Estimated by a model fitted to DFT

compound; symmetry; system; functional; remark; result
4H-SiC; -; Al_Si-K_i complex; estimated HSE06; -; equilibrium binding energy at the valence band's top 0.49 eV
SiO2; -; Ga(i) [+1], α-quartz; ML-predicted r2SCAN; -; migration barrier 0.41 eV
ZrSiO4; I41/amd; single Fe interstitial next to P substituting for Si; ML-predicted HSE06; shallow levels aren't counted; thermodynamic +4/+3 level above the valence band 0.88 eV
InGaZnO4; P2/m; Al on the Zn sublattice next to Zr at a site normally held by Zn, an ordered alloy; ML-predicted HSE06; -; fixed-charge binding energy for Al_Zn(+1) + Zr_Zn(+2) → Al_Zn–Zr_Zn(+3) -0.53 eV
hafnon, HfSiO4; -; Si on Hf's site next to W on Hf's site; ML-estimated HSE06; shallow levels aren't counted; -2/-3 charge-state transition energy above the VBM 6.13 eV
monoclinic HfO2; -; I at an O site paired with W on the Hf site; ML-HSE06; -; complex binding energy, I_O(+5) + W_Hf(+2) → I_O–W_Hf(+7) -1.65 eV
ZrO2; P21/c; Cl interstitial with charge +3, monoclinic; surrogate r2SCAN; -; migration barrier 2.14 eV
zinc-blende GaP; F-43m; F_P-Nb_Ga pair; surrogate HSE06; -; neutral-state association energy 1.05 eV
HfZrO4; Pc; one Co atom in an interstitial position in the first coordination shell of Ca substituting for Hf, an ordered alloy; ML-HSE06; -; binding energy associated with Ca_Hf(-2) + Co_i(+2) → Ca_Hf–Co_i(0) 1.04 eV
In0.5Ga0.5As, with In and Ga in alternate (001) planes (the real alloy is mostly random); -; lithium interstitial paired with a nitrogen interstitial; ML-HSE06; shallow levels aren't counted; transition level above valence band (+1/0) 0.07 eV
h-BN; P63/mmc; nearest-neighbor pair of Sr replacing a B atom and a F atom occupying a N site; estimated HSE06; -; neutral-state association energy 5.49 eV
2H-MoS2; P63/mmc; interstitial Cl and the N-on-S substitution on neighbouring sites; surrogate HSE06; -; binding energy with the Fermi level at the conduction band's bottom 0.69 eV